{"compound": "Cu₂In₂Y₄AsSe₈", "space_group": "P-3", "system": "neutral Se vacancy, Se-rich", "method": "ML-r2SCAN", "formation energy E_f [eV]": 2.8}
{"compound": "ZnCaGe", "space_group": "P4/nmm", "system": "neutral Ge vacancy, Ge-rich", "method": "ML-r2SCAN", "formation energy E_f [eV]": 2.1}